{"compound": "Mn3Cu5O10", "space_group": "No. 20", "method": "ML-r2SCAN0", "remark": "without LO-TO splitting", "highest Γ-point phonon frequency [cm-1]": 712}
{"compound": "Lu(SeO3)F", "space_group": "No. 12", "method": "ML-r2SCAN+U", "remark": "without LO-TO splitting", "highest Γ-point phonon frequency [cm-1]": 879}
{"compound": "LiIn2PS2", "space_group": "No. 119", "method": "ML-r2SCAN+rVV10", "remark": "without LO-TO splitting", "highest Γ-point phonon frequency [cm-1]": 406}
{"compound": "CsAuBr4", "space_group": "No. 15", "method": "ML-r2SCAN+rVV10", "remark": "without LO-TO splitting", "highest Γ-point phonon frequency [cm-1]": 243}